Output of a DFT surrogate for real and hypothetical materials (not calculations)

formula & space group & theory & result \\
\hline
MnCl2·H2O & Pnma & ML-r²SCAN+U+rVV10 & formation energy -1.37 eV per atom \\
Bi₃SbO₃ & C2/m, no. 12 & ML-DFT-r2SCAN & shear modulus 15.6 GPa \\
Bi₂Te₃(0001)/NaF(100) heterostructure & - & ML-r²SCAN+rVV10 with HSE06 band edges & valence offset (film less substrate) 3.26 eV \\
Cs3Tl3In2Te6O6 & R32 & ML-DFT-HSE06 & estimated band gap 1.99 eV \\